formula & symmetry & case & method & remark & result \\
\hline
MgSe/Cd0.375Zn0.625Se heterojunction on GaAs(001) & - & - & ML-HSE06 + spin-orbit coupling & this method failed a lab check & electron barrier from MgSe into Zn0.625Cd0.375Se -0.8 eV \\
protactinium tin sulfide (PaSn4S7) & Cm & - & ML-HSE06 hybrid DFT & - & predicted band-gap energy 0.4 eV \\
La-Fe metallic glass (27 at.% Fe, balance La) & - & - & ML-r2SCAN meta-GGA & a learned potential made the glass & mass density ρ_m 6.4 g/cm³ \\
Ba2SrNi3O9 & Cmm2 & (110) surface, from the bulk band edges & ML-r2SCAN meta-GGA & - & ionization potential 4.4 eV \\
In2Li2S6Si & Cc & point defect In(Li), in the growth environment that most promotes this defect & ML-r2SCAN+rVV10 with HSE06 band edges & further charges may be stable & formation energy (E_F = E_g/2) 0.4 eV \\
AsSSc(100) & Pnma & - & ML-r2SCAN meta-GGA & - & ionization potential 5.7 eV \\
Ba2LaO6Sb & I4/m & - & ML-HSE06 hybrid DFT & - & predicted band-gap energy 5.7 eV \\
a-HfO2/Nb3Ag interface & - & - & ML-r2SCAN meta-GGA & a learned potential made the glass; this method failed a lab check & EWF 3.8 eV \\
Fe contact to AlN(10-10) & - & - & ML-r2SCAN meta-GGA & - & interfacial energy per unit area (γ_int) 4.6 J/m² \\
magnesium molybdenum oxide (Mg2MoO5) & P-1 & - & ML-HSE06, on the structure from r2SCAN+U & - & electronic part of the relative permittivity (ε_el) 3.4 \\
a-HfO2/crystalline IrTc interface & - & - & ML-r2SCAN meta-GGA & a learned potential made the glass & ideal work of separation with unrelaxed surfaces 2.1 J/m² \\
a-Ni-H (21 at.% H, balance Ni, 2.080 g/cm3) & - & - & ML-r2SCAN+rVV10 & a learned potential made the glass & Young's modulus (Y) 129 GPa \\
CuGaSe2 & I-42d & Mn on Ga's site & ML-r2SCAN with HSE06 band edges & further charges may be stable & donor level (+1/0) above E_v 0.2 eV \\
Ge4Se9TeY15 & C2/c & - & ML-r2SCAN meta-GGA & - & bulk resistivity at room temperature 31 uOhm cm \\
amorphous Ge25P9Te55Se11 & - & - & ML-r2SCAN with HSE06's shift & a learned potential made the glass; this method failed a lab check & predicted Tauc band gap 0.6 eV \\
BaSc2Te4 & Pnma & K on Ba's site & ML-HSE06 hybrid DFT & further charges may be stable & acceptor level (0/−1) above E_v 0.0 eV \\
a-Se-Si-Sb-S-Ge (20 at.% Si, 14 at.% Sb, 14 at.% S and 8 at.% Ge, balance Se) & - & - & ML-r2SCAN+D3 & a learned potential made the glass & predicted bandgap without tail states 1.9 eV \\
Cs3Ge4Na4RbSe12 & P4cc & temperature: 300 & ML-r2SCAN meta-GGA & - & isotopically pure average lattice thermal conductivity at 300 K (r2SCAN, BTE) 0.28 W/m·K \\
aluminum vanadium oxide (Al2VO4) & Cmcm & (131) surface plane, from the bulk band edges & ML-HSE06 hybrid DFT & - & ionization potential 3.8 eV \\
AuCa3Cs6Cu2Sr3 & P-6m2 & - & ML-r2SCAN meta-GGA & - & incompressibility 9 GPa \\
Rh2Si contact to GaN(000-1) & - & - & ML-r2SCAN meta-GGA & - & interfacial energy per unit area (γ_int) 1.8 J/m² \\
Mg5SSe4TeZn(211) & Pmn21 & from the bulk band edges & ML-r2SCAN meta-GGA & - & ionization potential 6.3 eV \\
a-La0.8Ta0.2O1.7–4H-SiC interface & - & - & ML-r2SCAN with hybrid band edges & a learned potential made the glass; this method failed a lab check & conduction-band offset ΔE_c (barrier for electrons) 0.3 eV \\
amorphous Al0.8Ta0.2O1.03N0.44 on GaN & - & - & ML-r2SCAN with hybrid band edges & a learned potential made the glass; this method failed a lab check & conduction-band offset ΔE_c (barrier for electrons) 1.7 eV \\